Values estimated by a neural network for known or invented materials (not calculations)

SnSeS in P3m1, Al on Sn's site
functional: ML-HSE06 hybrid DFT
remark: further charges may be stable
E(+1/0) - E_VBM: 0.45 eV

non-crystalline Si49As36Ge15
functional: an ML model of a learned potential
volumetric mass density: 4.06 g/cm^3

Cs3RhCl6 in C2/m
functional: ML-r2SCAN+rVV10
hole effective mass: 15.5 m_0

amorphous Al71La15Zn10Hf4 oxide
functional: ML-r2SCAN+rVV10
remark: a learned potential made the glass
Young's modulus E: 123 GPa

monolayer MoSi2N4 on Sn(100)
functional: ML-r2SCAN+rVV10
energy per unit area to separate the interface into unrelaxed slabs: 0.32 J/m2

VB contact to Ge (001)
functional: ML-r2SCAN with HSE06 band edges
remark: this method failed a lab check
n-SBH: 0.60 eV

LaGa2 (0001) (P6/mmm)/BN (0001) (P63/mmc)
functional: ML-r2SCAN+rVV10
remark: this method failed a lab check
work of separation W_sep: 0.56 J/m2

Zr3MnHgSe8 in C2/m
functional: ML-r2SCAN+rVV10
estimated band gap Eg: 0.37 eV